These calculated values have been blurred a little, so none is exact.

Entry for the Be–Li complex (Be_Ga–Li_i) in monoclinic Ga2O3: approximate PBE0 binding energy (positive if they attract) (Be_Ga(-1) + Li_i(+1) → Be_Ga–Li_i(0)) = 1.04 eV.
Question: For the Al–N complex (Al_Hf–N_O) in polar orthorhombic HfO2 (Pca21), what is the binding energy (positive if they attract) (Al_Hf(-1) + N_O(0) → Al_Hf–N_O(-1)) in approximate DFT (r2SCAN)? Answer: 0.3 eV.
Turning to B on Si's site next to a vacancy of O in HfSiO4 (I41/amd) (remark: B_Si–v_O(-4) has rearranged away from the named sites; some electrons of B_Si–v_O(-4) may be the host's own; B_Si–v_O(-4) may not be converged; some electrons of v_O(-3) may be the host's own), the approximate hybrid DFT (HSE06) binding energy (positive if they attract) (B_Si(-1) + v_O(-3) → B_Si–v_O(-4)) amounts to about -1.44 eV.
For the Mg–N complex (Mg_Hf–N_O) in monoclinic HfO4Zr (Pc, ordered alloy structure), the binding energy (positive if they attract) (Mg_Hf(-2) + N_O(+4) → Mg_Hf–N_O(+2)) expected from approximate DFT (r2SCAN) is 3.0 eV.
If approximate PBE0 is used for F on O's site next to interstitial F in InGaZnO4 (P2/m, an ordered alloy) (remark: F_i can rearrange into a lower defect), the resulting binding energy (positive if they attract) (F_O(+1) + F_i(0) → F_O–F_i(+1)) is about 0.74 eV.
The value we adopt for the approximate hybrid DFT (HSE06) binding energy (positive if they attract) (Fermi level at the conduction band's bottom) of the N–N complex (N_Se–N_Se) in 2H-Se2W (remark: N_Se–N_Se(-2) has its parts in two layers) is about -0.2 eV.
